Estimated by a model fitted to DFT

When a platinum (110) [Fm-3m]/KYS2 (10-14) [R-3m] junction is calculated with estimated r²SCAN+rVV10 (remark: this method failed a lab check: work of separation), the work of separation is 2.07 J/m².

We ran estimated r²SCAN+rVV10 on a trititanium aluminide (0001) [P6_3/mmc]/calcium carbonate (10-11) [R-3c] junction (remark: this method failed a lab check: work of separation) and found that its work of separation is 0.85 J/m².

We ran estimated r²SCAN+rVV10 on a HfW2 (110) [Fd-3m]/ZrMo2 (110) [Fd-3m] junction and found that its work of separation is 6.88 J/m².

We ran estimated r²SCAN+rVV10 on Pnma YCrO3(001) on R-3m Ba3V2O8(01-12) and found that its work of separation is 1.52 J/m².

We ran estimated r²SCAN+rVV10 on a Zr2InN (0001) [P6_3/mmc]/KYS2 (10-14) [R-3m] junction (remark: this method failed a lab check: work of separation) and found that its work of separation is 1.24 J/m².

When P63/mmc Cd(10-11) on Pnma SrCaGe(001) is calculated with estimated r²SCAN+rVV10 (remark: this method failed a lab check: work of separation), the work of separation is 1.3 J/m².

We ran estimated r²SCAN+rVV10 on a bismuth sulfide (100) [Pnma]/magnesium metavanadate (001) [C2/m] junction and found that its work of separation is 0.33 J/m².

We ran estimated r²SCAN+rVV10 on a silver (110) [Fm-3m]/HfIr3 (110) [Pm-3m] junction and found that its work of separation is 3.86 J/m².

We ran estimated r²SCAN+rVV10 on Pnma Sb2Se3(100) on Fd-3m Mg2GeO4(110) and found that its work of separation is 0.68 J/m².

When indium (101) in contact with wolframite-structured indium tantalate (010) is calculated with estimated r²SCAN+rVV10 (remark: this method failed a lab check: a work of adhesion's change between two substrates), the work of separation is 0.92 J/m².

We ran estimated r²SCAN+rVV10 on P63cm YInO3(10-10) on Cmcm BaZnOS(010) and found that its work of separation is 0.71 J/m².

We ran estimated r²SCAN+rVV10 on a lanthanum (0001) [P6_3/mmc]/alumina (0001) [R-3c] junction (remark: this method failed a lab check: work of separation) and found that its work of separation is 2.02 J/m².

When a CaNb2O4 (010) [Pbcm]/copper indium oxide (01-12) [R-3m] junction is calculated with estimated r²SCAN+rVV10, the work of separation is 1.3 J/m².

We ran estimated r²SCAN+rVV10 on a sodium (110) [Im-3m]/lanthanum aluminate (11-20) [R-3c] junction (remark: this method failed a lab check: work of separation) and found that its work of separation is 0.7 J/m².

When I4/mmm SrGa4(103) on Pnma Ni2Si(100) is calculated with estimated r²SCAN+rVV10, the work of separation is 2.63 J/m².

We ran estimated r²SCAN+rVV10 on a sodium (110) [Im-3m]/silver bromide (110) [Fm-3m] junction (remark: this method failed a lab check: work of separation) and found that its work of separation is 0.89 J/m².